Machine-learning estimates, not calculations

At the ML-HSE06 level, the Fe_B-Ti_B complex in cubic BAs (remark: shallow levels aren't counted) shows a (+2/0) level measured from the valence band maximum of 0.3 eV.
According to ML-HSE06, a vacant Se site and one Fe atom in place of a host Zn atom side by side in zinc-blende ZnSe (remark: shallow levels aren't counted) has a position of the +2/0 level above the VBM of 1.31 eV.
According to ML-estimated HSE06, the F_O-Ti_Zr pair in HfZrO4 (space group Pc) (an ordered alloy) (remark: shallow levels aren't counted) has a 0/-1 ionization level above the VBM of 4.89 eV.
According to ML-HSE06, a single Mn interstitial and a single Cl interstitial side by side in germanium (remark: shallow levels aren't counted) has a +2/+1 thermodynamic level (from VBM) of 0.31 eV.
According to estimated HSE06, the first-neighbour pair formed by the Li interstitial and B occupying one Ge site in quartz-type GeO2 (remark: shallow levels aren't counted) has a +1/0 thermodynamic level (from VBM) of 0.8 eV.
At the ML-estimated HSE06 level, one Sn atom in place of a host Al atom as a nearest neighbour of the Mn-on-La substitution in rhombohedral LaAlO3 (space group R-3c) (remark: shallow levels aren't counted) shows a location of ε(-1/-2) above the valence band edge of 4.97 eV.
At the ML-HSE06 level, Ga on O's site next to Si on Y's site in bixbyite Y2O3 (remark: shallow levels aren't counted) shows a transition level above valence band (+6/+4) of 1.43 eV.
According to ML-estimated HSE06, the first-neighbour pair formed by an interstitial Mn atom and one Ti atom in place of a host Hf atom in hafnon (HfSiO4) (remark: shallow levels aren't counted) has a (+1/0) level measured from the valence band maximum of 3.64 eV.
According to ML-HSE06, Pd on C's site next to Pd on C's site in C (space group Fd-3m) (remark: shallow levels aren't counted) has a 0/-1 ionization level above the VBM of 2.92 eV.
According to ML-HSE06, Lu on Hf's site next to Re on Hf's site in monoclinic HfO2 (space group P21/c) (remark: shallow levels aren't counted) has a -1/-2 ionization level above the VBM of 5.06 eV.
According to ML-predicted HSE06, As on Si's site next to Mg on C's site in 4H-SiC (space group P63mc) (remark: shallow levels aren't counted) has a ε(+1/0) − E_V of 1.03 eV.
At the estimated HSE06 level, substitutional Ga on the As sublattice next to Ta replacing a Ga atom in zinc-blende GaAs (remark: shallow levels aren't counted) shows a transition level above valence band (0/-1) of 1.21 eV.
At the ML-predicted HSE06 level, the P_Al-V_Al complex in θ-Al2O3 (remark: shallow levels aren't counted) shows a -1/-3 thermodynamic level (from VBM) of 5.68 eV.
According to ML-DFT-HSE06, nitrogen-site chlorine next to a vanadium interstitial defect in wurtzite aluminium nitride (space group P6₃mc, #186) (remark: shallow levels aren't counted) has a charge-state transition level (+4/+5) referenced to the VBM of 0.83 eV.
According to estimated HSE06, a vacancy of O next to interstitial Fe in α-quartz SiO2 (remark: shallow levels aren't counted) has a thermodynamic charge transition level (0/-1) from the valence band of 7.12 eV.
According to ML-predicted HSE06, a complex of the Mo vacancy and Nb occupying one Mo site at nearest-neighbour separation in bulk 2H-MoS2 (remark: shallow levels aren't counted) has a transition level above valence band (0/-1) of 0.13 eV.
At the ML-HSE06 level, P in place of one Ge atom next to interstitial C in zinc-blende SiGe (space group F-43m) (an ordered alloy) (remark: shallow levels aren't counted) shows a transition level for +1/0 relative to the VBM of 0.44 eV.
According to ML-estimated HSE06, the Y_In-V_Ga pair in InGaZnO4 (space group P2/m) (an ordered alloy) (remark: shallow levels aren't counted) has a 0/-3 ionization level above the VBM of 1.67 eV.
At the ML-HSE06 level, the nearest-neighbour configuration of a single H interstitial and substitutional Zr on the Ca site in fluorite CaF2 (remark: shallow levels aren't counted) shows a +1/0 level relative to the VBM of 7.85 eV.
According to ML-predicted HSE06, a single Cl atom replacing N and the Y_B substitutional defect on neighbouring sites in bulk hexagonal BN (remark: shallow levels aren't counted) has a transition level above valence band (0/-1) of 5.09 eV.
According to surrogate HSE06, the 1NN complex of the Hf-on-Ga substitution with Li substituting for Ga in wurtzite GaN (remark: shallow levels aren't counted) has a +1/0 charge-state transition energy above the VBM of 0.13 eV.
According to estimated HSE06, the F_Sb-O_i complex in zinc-blende GaSb (space group F-43m) (remark: shallow levels aren't counted) has a position of the 0/-2 level above the VBM of 0.71 eV.
At the ML-predicted HSE06 level, Ag on Ga's site next to Ca on Ga's site in β-Ga2O3 (remark: shallow levels aren't counted) shows a location of ε(-1/-2) above the valence band edge of 1.98 eV.
At the estimated HSE06 level, the nearest-neighbour configuration of the O-on-Si substitution and one Ta atom in place of a host Si atom in silicon (remark: shallow levels aren't counted) shows a transition level for +1/0 relative to the VBM of 0.64 eV.